README: all listed values are machine-learned estimates of what the stated method would give and should not be cited as calculations or measurements. Some random noise has been added.

If surrogate HSE06 is used for F substituting for Ge and Fe at a site normally held by Si side by side in SiGe, the resulting binding energy (energy released when two neutral defects form a neutral pair) is about 2.74 eV.
Checked the surrogate r2SCAN dopant segregation energy (positive if the dopant prefers the semiconductor interior to every interface site) for Re on Si(001) with Ge substituting for Si at the interface (remark: an idealized interface) and got 0.06 eV.
Checked the surrogate r2SCAN interfacial work of separation for Rh(001)/polar orthorhombic hafnia-type ZrO2(100) with an amount of N equivalent to 1/2 ML between film and substrate (remark: not checked against measurements) and got 0.4 J/m2.
Evaluating the relaxed separation work for the TiAl(101)/TiSi-ended Ti5Si3(0001) (Mn5Si3 structure) interface after the addition of Cl at a dose of 3.1e14 cm^-2 (remark: not checked against measurements) with surrogate r2SCAN gives about 0.79 J/m².
Entry for a monovacancy with one Al and one In substituted in its first shell in Ge (Fd-3m): surrogate HSE06 total binding energy (energy released on assembling the neutral cluster from isolated neutral defects) = 2.16 eV.
Property: interfacial work of separation (both surfaces relaxed, impurity retained by the one that binds it more strongly); system: the Cu(001)/Al2O3(0001) (corundum structure) junction incorporating a sheet density of 6.8e14 Ti atoms per cm² (remark: not checked against measurements); surrogate r2SCAN value: 2.65 J/m².
The short answer is that the surrogate r2SCAN interface segregation energy for a substitutional C atom at the Ge(111) face beneath a layer of Al (remark: an idealized interface) is about -2.05 eV.
The value we adopt for the surrogate r2SCAN relaxed work of adhesion of Ru(0001) deposited over Mn at an areal density of 13.0 nm^-2 on Ti-ended tetragonal perovskite-type PbTiO3(100) (remark: not checked against measurements) is about 2.3 J/m².
Within the surrogate r2SCAN approximation, the bulk-to-interface transfer energy (dopant energy at the best interface site minus that in the semiconductor) for an interstitial Al atom in the interfacial region of WSi2/Si(001) (remark: an idealized interface) takes the value -2.2 eV.
The surrogate HSE06 value of the neutral-state binding energy for the 1NN complex of the O_i defect with one Ni atom in place of a host Si atom in SiGe (F-43m) is 0.30 eV.
In the surrogate HSE06 description of the Mn-on-Si substitution and the Cu_i defect side by side in 3C-SiC, the pair binding strength (energy by which the neutral pair lies below its separate neutral constituents) is 2.1 eV.
Density functional theory with surrogate r2SCAN+rVV10 puts the relaxed work of separation for an overlayer of Ru(0001) on baddeleyite-type HfO2(-111) with S at 0.57 monolayer coverage at the buried interface (remark: this method failed a lab check: a work of adhesion's change between two substrates) at 0.60 J/m².
For a system consisting of In(101) deposited over 9.4e14 atoms/cm² of F on baddeleyite-type ZrO2(111) (remark: this method failed a lab check: a work of adhesion's change between two substrates), the surrogate r2SCAN+rVV10 relaxed work of separation is about 1.57 J/m2.
What does surrogate HSE06 give for the neutral-pair binding energy (positive when the pair is more stable than its separate neutral parts) of the F_i defect directly beside a single Na interstitial in SnO (P4/nmm)? 0.80 eV.
